Estimates for ideal, clean interfaces

| Crystal | Method | Remark | Work of separation [J/m²] |
|---|---|---|---|
| Ba(110) deposited on MoC(10−11) | estimated r2SCAN+rVV10 | this method has passed no lab check, and failed one on pairs that react | 1.75 |
| rhombohedral Sb(0001) on top of rhombohedral RbTmO$_2$(0001) | estimated r2SCAN+rVV10 | this method failed a lab check: work of separation | 0.3 |